Calculated results with some random noise added

| compound | symmetry | case | functional | remark | result |
|---|---|---|---|---|---|
| m-HfO2 | - | vacancy left by a missing O atom in the first coordination shell of W substituting for Hf | approximate HSE06 | - | binding energy of the 0 complex 1.28 eV |
| hafnon, HfSiO4 | - | La_Hf-H_i pair | approximate HSE06 | - | thermodynamic charge transition level (0/-2) from the valence band 5.21 eV |
| α-quartz SiO2 | - | Na at an interstitial site next to the C-on-Si substitution | approximate HSE06 | the host may rearrange around C_Si–Na_i(-1); C_Si–Na_i can rearrange into a lower defect | 0/-1 transition level relative to the CBM (downward) 1.87 eV |
| diamond cubic Si | Fd-3m | Ge on the Si site beside a C_Si substitution | approximate HSE06 | - | binding energy at E_F = the conduction band's bottom -0.2 eV |
| GeO2 | - | interstitial W with charge +3, rutile, unpaired electrons: 1 | approximate r2SCAN | - | migration barrier (along [0 0 1]) 2.27 eV |
| wurtzite AlN | P63mc | 1NN complex of Li on the Al sublattice with substitutional Hf on the Al site | approximate HSE06 | - | energy of the 0/-1 transition above the valence band top 1.16 eV |
| cuprite Cu2O | - | 1NN complex of interstitial H with substitutional Cl on the O site | approximate HSE06 | - | thermodynamic charge transition level (+2/+1) from the valence band -0.4 eV |
| bulk 2H-WSe2 | - | P(i) with charge +1 | approximate HSE06 | r2SCAN's barrier changed by +0.12 eV from the smaller supercell to the larger, so it may not be converged in the cell's size; At the lowest form or the saddle a carrier is only weakly bound, and spreads over much of the supercell | kinetic barrier to long-range diffusion (within the (0 0 1) plane) 1.75 eV |
| monoclinic zirconium(IV) oxide | P2_1/c | interstitial vanadium diffusion, q = +2, unpaired electrons: 3 | approximate r2SCAN | - | migration barrier along [1 0 1] 2.37 eV |
| wurtzite GaN | - | vacant N site next to a H interstitial | approximate HSE06 | - | energy lowering upon pairing, v_N(+1) + H_i(-1) → v_N–H_i(0) 2.06 eV |
| β-Si3N4 | - | nearest-neighbor pair of silicon on the nitrogen site and germanium in place of one silicon atom | approximate HSE06 | Ge_Si–Si_N can rearrange into a lower defect | transition level above valence band (+3/+2) 0.82 eV |
| rhombohedral YOF | - | Ag on interstitial sites with charge +1 | approximate r2SCAN | - | hopping barrier for long-range diffusion (in all three dimensions) 2.35 eV |